crystal & space group & system & method & remark & result \\
\hline
rhombohedral Th₂GeC & R3̄m & (101̄4) slab & an ML model of the study of adsorption in HSE06 (starting from r2SCAN's structures) & - & hydrogen adsorption energy calculated with the HSE06 hybrid functional -0.74 eV \\
CuMoO4 & P2/c & - & ML-r2SCAN+U & - & hole eff. mass 3.7 mₑ \\
tetragonal CdCN₂ & I4̄2d & (100) slab, from the bulk band edges & ML-HSE06 hybrid DFT & - & ionisation energy 6.56 eV \\
TiS₃ monolayer/PtTe & - & - & ML-r2SCAN+rVV10 with HSE06 band edges & this method failed a lab check & φBn 0.36 eV \\
Nb(110)/Ta₃N₅(110) interface & - & - & ML-r2SCAN+rVV10 & this method failed a lab check & separation work 2.92 J/m² \\
rhombohedral Al₂VS₄ & R3̄m & - & ML-r2SCAN+rVV10 & - & CBM effective mass 1.16 mₑ \\
PdAs2 on AlN(0001) & - & - & ML-r2SCAN with HSE06 band edges & this method failed a lab check & φBn 2.19 eV \\
F4̄3m InSb(110) contacted by Pm3̄m TiRu(110) & - & - & ML-r2SCAN+rVV10 with HSE06 band edges & this method failed a lab check & φBn -0.38 eV \\
AsAlO3 & Pnma & - & ML-r2SCAN+U & - & hole eff. mass 1.66 mₑ \\
amorphous As20S64Te16 & - & - & ML-r2SCAN+D3 & a learned potential made the glass & formation energy per atom (ΔEf) 0.03 eV/atom \\
I4/mcm TiSb2(110) on P4/nmm SnO(001) & - & - & ML-r2SCAN+rVV10 & this method failed a lab check & ideal work of separation (W_sep) 0.61 J/m² \\
monoclinic CdGeO₃ & C2/c & neutral germanium vacancy (V_Ge), at the Ge-rich extreme & ML-r2SCAN meta-GGA & - & E_f 8.61 eV \\
SrRhS2Br4Cl & Cc & - & ML-r2SCAN meta-GGA & - & elastic shear modulus 6.5 GPa \\
Pnma YScO3(100) on P-1 CaGe2O5(10-1) & - & - & ML-r2SCAN+rVV10 & this method failed a lab check & ideal work of separation (W_sep) 1.94 J/m² \\
CaB2C4 & Ama2 & interstitial H & ML-r2SCAN with HSE06 band edges & further charges may be stable & ε(0/+) − Ev 0.85 eV \\
Pnma YScO₃(100) contacted by I4₁/amd Sn(110) & - & - & ML-r2SCAN+rVV10 with HSE06 band edges & this method failed a lab check & φBn 2.75 eV \\
bilayer Cr3Se4 & - & - & ML-r2SCAN+rVV10 & this method failed a lab check & work of adhesion (Wad) 0.368 J/m² \\
Pnma SrCaSi(100) contacted by Im3̄m Fe(110) & - & - & ML-r2SCAN+rVV10 with HSE06 band edges & this method failed a lab check & φBn 0.22 eV \\
orthorhombic C₃₀H₄₁KO₆Si & Pmmn & - & ML-HSE06 hybrid DFT & - & predicted bandgap energy 4.15 eV \\
amorphous As59Ga34Sn7 oxide & - & - & ML-r2SCAN+rVV10 & a learned potential made the glass & E-modulus 59 GPa \\
rhombohedral RbFe(CO₃)₂ & R3̄ & - & ML-r2SCAN+U & - & CBM effective mass 7.2 mₑ \\
Tl(0001)/B-terminated NbB₂(0001) interface & - & - & ML-r2SCAN+rVV10 & this method failed a lab check & separation work 1.60 J/m² \\
CaOsGe3 & Pm-3n & (321) surface & ML-r2SCAN meta-GGA & - & surface energy 1.07 J/m² \\
monoclinic NbSiMoRu₃O₁₂ & C2 & - & ML-HSE06 hybrid DFT & - & ε(0) 21.5 \\